Approximate values: calculated results with some random noise added.

The predicted binding energy E$_{b}$ (isolated defects minus complex) for $\mathrm{Al_{Hf}}$[−1] + $\mathrm{Ta_{Hf}}$[+1] → ($\mathrm{Al_{Hf}}$–$\mathrm{Ta_{Hf}}$)[0] for the $\mathrm{Al_{Hf}}$–$\mathrm{Ta_{Hf}}$ complex in baddeleyite-type HfO$_{2}$, using approximate HSE06 hybrid DFT, is about 0.4 eV.
The binding energy E$_{b}$ (isolated defects minus complex) for $\mathrm{Ca_{Al}}$[−1] + $\mathrm{H_{i}}$[−1] → ($\mathrm{Ca_{Al}}$–$\mathrm{H_{i}}$)[−2] obtained with approximate HSE06 hybrid DFT for Ca on Al's site next to interstitial H in alpha-Al2O3 (R-3c) is about 0.00 eV.
Density functional theory with approximate PBE0 puts the binding energy E$_{b}$ (isolated defects minus complex) for $\mathrm{C_{N}}$[0] + $\mathrm{Ca_{Al}}$[−1] → ($\mathrm{C_{N}}$–$\mathrm{Ca_{Al}}$)[−1] for the $\mathrm{C_{N}}$–$\mathrm{Ca_{Al}}$ complex in w-AlN at about 0.5 eV.
Entry for Ca on Al's site next to Si on Al's site in α-Al2O3 (R-3c): approximate r2SCAN meta-GGA binding energy E$_{b}$ (isolated defects minus complex) for $\mathrm{Ca_{Al}}$[−1] + $\mathrm{Si_{Al}}$[+1] → ($\mathrm{Ca_{Al}}$–$\mathrm{Si_{Al}}$)[0] = about 0.45 eV.
The binding energy E$_{b}$ (isolated defects minus complex) for $\mathrm{N_{O}}$[+2] + $\mathrm{Si_{La}}$[+1] → ($\mathrm{N_{O}}$–$\mathrm{Si_{La}}$)[+3] that approximate HSE06 hybrid DFT assigns to the $\mathrm{N_{O}}$–$\mathrm{Si_{La}}$ complex in A-La$_{2}$O$_{3}$ (remark: the host may rearrange around N_O(+2)) is 0.9 eV.
If approximate r2SCAN meta-GGA is used for the $\mathrm{C_{O}}$–$\mathrm{Li_{i}}$ complex in low quartz (SiO$_{2}$), the resulting binding energy E$_{b}$ (isolated defects minus complex) for $\mathrm{C_{O}}$[−2] + $\mathrm{Li_{i}}$[+1] → ($\mathrm{C_{O}}$–$\mathrm{Li_{i}}$)[−1] is 3.42 eV.
What does approximate PBE0 give for the binding energy E$_{b}$ (isolated defects minus complex) for $\mathrm{Ca_{Zr}}$[0] + $\mathrm{Ga_{Zr}}$[−1] → ($\mathrm{Ca_{Zr}}$–$\mathrm{Ga_{Zr}}$)[−1] of the $\mathrm{Ca_{Zr}}$–$\mathrm{Ga_{Zr}}$ complex in monoclinic ZrO$_{2}$ (P2$_{1}$/c, #14) (remark: the host may rearrange around Ca_Zr–Ga_Zr(-1); the host may rearrange around Ca_Zr(0))? about 1.21 eV.
This section concerns the $\mathrm{Hf_{Si}}$–$\mathrm{V_{O}}$ complex in α-quartz SiO$_{2}$ (P3$_{2}$21, #154), whose binding energy E$_{b}$ (isolated defects minus complex) for $\mathrm{Hf_{Si}}$[0] + $\mathrm{V_{O}}$[−1] → ($\mathrm{Hf_{Si}}$–$\mathrm{V_{O}}$)[−1] in approximate r2SCAN meta-GGA is about 0.64 eV.
Next is Sn on In's site next to a vacancy of As in CuAu-I ordered InGaAs2 (P-4m2, an ordered alloy), where approximate HSE06 hybrid DFT puts the binding energy E$_{b}$ (isolated defects minus complex) for $\mathrm{Sn_{In}}$[+1] + $\mathrm{V_{As}}$[+1] + 2 e⁻ → ($\mathrm{Sn_{In}}$–$\mathrm{V_{As}}$)[0] at 0.1 eV.
At the approximate HSE06 hybrid DFT level, the binding energy E$_{b}$ (isolated defects minus complex) for p-type limit, E$_{F}$ = E$_{v}$ for the $\mathrm{N_{Se}}$–$\mathrm{Nb_{W}}$ complex in 2H-WSe$_{2}$ (P6$_{3}$/mmc, #194) is 0.09 eV.
